Estimated by a model fitted to DFT

## zinc-blende ZnTe, magnesium substituting for zinc next to tungsten in place of one zinc atom
surrogate HSE06 results
remark: shallow levels aren't counted
CBM-referenced depth of ε(+1/0): 1.34 eV